Properties predicted by machine learning for materials that may not exist:

## amorphous (MgO)0.456(SiO2)0.374(Bi2O3)0.17
ML-r2SCAN with HSE06's shift results
remark: a learned potential made the glass; this method failed a lab check
predicted Tauc gap: 4.1 eV

## Ca45W29Hf16Ni10 glass
ML-r2SCAN results
remark: a learned potential made the glass; the modulus is about 15% above a fully relaxed glass's
E: 36 GPa

## C9H18Se2Y (P21)
ML-r2SCAN+rVV10 results
formation energy per atom: -0.2 eV per atom

## CaCuSnO4 (Imma), (110) surface, from the bulk band edges
ML-HSE06 results
VBM depth below vacuum: 5.8 eV

## Ti2W8Fe5 (P42/mnm)
ML-r2SCAN results
formation energy per atom: 0.1 eV per atom

## Sn16O31Te (Fmm2), (001) facet
ML-r2SCAN results
γ_surf: 1.1 J m⁻²

## Li4Sr3P4 (Immm)
ML-r2SCAN results
predicted band-gap energy: 0.3 eV

## Co5Ir2W (Amm2)
ML-r2SCAN results
predicted band-gap energy: 0.0 eV

## Ta on GaN(000-1)
ML-r2SCAN with HSE06 band edges results
remark: this method failed a lab check
n-type barrier height: 0.7 eV

## Sc6UO12 (R-3)
ML-r2SCAN+rVV10 results
bulk elastic modulus: 174 GPa

## VMo2CoP4 (P-3m1), (01-11) facet
ML-r2SCAN results
γ_surf: 1.9 J m⁻²

## La4Co3Cu (Pmm2)
ML-r2SCAN results
bulk elastic modulus: 45 GPa

## SiCuSe2 (P3m1), (01-12) surface
ML-r2SCAN results
γ_surf: 0.2 J m⁻²

## ScCo (Pnma), (210) facet
an ML model of the study of adsorption in HSE06 (starting from r2SCAN's structures) results
energy of adsorption of H2O from the Heyd–Scuseria–Ernzerhof (HSE06) functional: -0.9 eV

## Sb3P5 (001) (Cmcm) with a zinc selenide (110) overlayer, coincidence cell 2
ML-r2SCAN+rVV10 with HSE06 band edges results
Ev(ZnSe) - Ev(Sb3P5): -0.9 eV

## K2UGeO6 (P42/m)
ML-r2SCAN results
remark: without LO-TO splitting
highest Γ-point phonon frequency: 891 cm-1